Estimated by a model fitted to DFT

Within surrogate HSE06, a single Sn atom replacing C in the first coordination shell of interstitial K in C (space group Fd-3m) is found to have an energy gain upon Sn_C(0) + K_i(+1) → Sn_C–K_i(+1) of -0.07 eV.
Within ML-predicted HSE06, As on Si's site next to interstitial K in alpha-quartz SiO2 (space group P3221) is found to have a binding energy with pair and constituents neutral of 4.86 eV.
Within ML-predicted HSE06, one C atom in an interstitial position and the Mg_Zn substitutional defect side by side in wurtzite ZnO is found to have a binding energy (positive if they attract) (Mg_Zn(0) + C_i(0) → Mg_Zn–C_i(0)) of 0.11 eV.
Within surrogate HSE06, a Mo atom occupying a Ga site paired with a missing Ga atom in monoclinic Ga2O3 is found to have a stabilization energy of the pair in Mo_Ga(+1) + v_Ga(-3) → Mo_Ga–v_Ga(-2) of 1.54 eV.
Within surrogate HSE06, the Fe_i defect with interstitial H as its nearest neighbour in 2H-WS2 (space group P63/mmc) is found to have an association energy for Fe_i(+1) + H_i(-1) → Fe_i–H_i(0) of 1.4 eV.
Within ML-predicted HSE06, the nearest-neighbour configuration of the In_Mo substitutional defect and the O-on-S substitution in molybdenite (MoS2) (space group P63/mmc) is found to have a binding energy (positive if they attract) (In_Mo(-1) + O_S(0) → In_Mo–O_S(-1)) of 0.36 eV.
Zirconium at an aluminum site beside lithium in place of one aluminum atom in α-Al2O3 (space group R-3c) was studied in estimated HSE06, where its binding energy (positive if they attract) (Li_Al(+1) + Zr_Al(+1) → Li_Al–Zr_Al(+2)) equals 0.08 eV.
Within ML-estimated HSE06, a nearest-neighbor pair of substitutional Ta on the Y sublattice and Mn substituting for Y in cubic Y2O3 (space group Ia-3) is found to have a stabilization energy of the pair in Mn_Y(+1) + Ta_Y(+2) → Mn_Y–Ta_Y(+3) of -0.17 eV.